Estimates, from a fitted model

For each compound: ML-estimated volume per atom V₀ [Å³ per atom]; ML-estimated thermal conductivity k [W/m·K]; ML-estimated Debye temperature [K]; ML-estimated bulk modulus [GPa]; ML-estimated enthalpy of formation from the elements [eV/atom]
Ce2FeO6Ti, 12.33 2.5 428 155 -3.22
Ba3CuO4 (Pnma), 18.05 1.6 289 78 -2.39
Mn12Pr, 14.05 3.9 387 107 -0.04
Cr4Hf3S18, 19.79 2.2 279 36.9 -1.06
ClCoO4Si4, 16.35 4.5 427 47.4 -1.82
Zn2Te2.8S0.2O8, 14.69 1.3 262 45.2 -1.41
H4Li2MnO10Se2, 10.45 1.5 378 42.7 -1.38
Na0.44K0.56GaGe2O6, 12.78 3.3 461 89 -2.10
Co7H10C2O16, 9.07 2.4 450 73 -1.26
Sb3Tc2 (P-1), 20.6 4.1 271 111 -0.12
Ga2K2Se6Si (Cc), 27.9 0.80 189 22.2 -1.02
Hf5O22Si4Y4, 12.09 3.4 485 156 -3.67
Cl2H4O7P6Sr, 15.79 1.8 285 21.2 -1.55
O4PbTl2Zr, 18.23 1.2 192 44.6 -1.89
NaSr2PrTi4O12, 11.85 2.1 553 161 -3.37
Al3As10C11K2Sc, 23.4 3.9 209 20.9 0.28
Pr4P3, 25.6 6.8 269 78 -1.50
CsH26IN2O6Ru10, 9.93 1.9 297 47.0 -0.42
InPtV, 18.06 7.7 266 139 -0.43
Cr4F20Rb2Sr3, 15.03 1.3 336 44.2 -3.42
C2F3N4Pr2Rb, 15.21 2.0 301 65 -1.97
Ge2PdTb (Immm), 18.93 14 290 105 -0.83
K(NiO)2, 14.24 5.4 321 62 -1.21
KCrO2N5, 14.76 2.2 318 27.1 -0.57
MnNd2NiS6, 19.40 1.3 299 71 -1.53
O6Pb2WZn (Pnma), 13.32 1.4 276 114 -1.75
FeLiTe2, 24.1 3.1 186 29.0 -0.51
GaO8Zr4, 12.13 3.0 520 181 -3.48
H4N2S5Se12, 21.4 1.1 166 13.8 0.09
Ga2Ge2Sb12C12Se15, 26.2 1.4 171 19.0 0.18
CuNa2P2S7, 22.7 1.2 235 22.6 -0.67
MgSi0.9P0.1O3, 10.50 6.2 789 148 -3.19